orthorhombic YFeO3 (110) on a tetragonal Si3Ge (110) [diamond structure (100)] substrate by ML-r2SCAN+rVV10 -> interface dipole (ID) -1.0 eV
R-3 In6WO12(0001) on Fm-3m MgO(100), fit 2 by ML-r2SCAN+rVV10 -> interface dipole (ID) 1.1 eV
Fd-3m MgRh2O4(111) on P-3m1 Sm2O2Se(01-11) by ML-r2SCAN+rVV10 -> interface dipole (ID) -0.7 eV
perovskite NdScO3 (001) on an orthorhombic BaMgF4 (010) substrate, lattice match 2 by ML-r2SCAN+rVV10 -> interface dipole (ID) 0.4 eV
cubic BeS (110) on a cubic GeTe (100) substrate by ML-r2SCAN+rVV10 -> interface dipole (ID) 0.3 eV
trigonal GeO2 (01-11) on an orthorhombic Ag2GeS3 (100) substrate by ML-r2SCAN+rVV10 -> interface dipole (ID) 1.2 eV
I-42m Cu2HgGeS4(110) on F-43m TiPtGe(110) by ML-r2SCAN+rVV10 -> interface dipole (ID) 0.9 eV
orthorhombic CaSO4 (010) on an α-CdP2 (110) substrate by ML-r2SCAN+rVV10 -> interface dipole (ID) -0.4 eV